Crystal, Symmetry, System, Theory, Remark, Result
CdGaON, No. 29, Sb replacing N (SbN), ML-HSE, further charges may be stable, transition level ε(0/+1) measured from the VBM 1.06 eV
monolayer InSe contacted by VSe2, -, -, ML-r²SCAN+rVV10 with HSE06 band edges, this method failed a lab check, n-SBH 1.05 eV
Hf4ZrC4N, C2/m, (113) surface, ML-r²SCAN, -, surface energy σ 1.78 J/m2
Sc6Ti3C5Cl6, No. 99, -, "ML-r²SCAN, quasi-harmonic to first order", -, mean linear thermal expansion coefficient at 300 K from r2SCAN 11.8 ppm/°C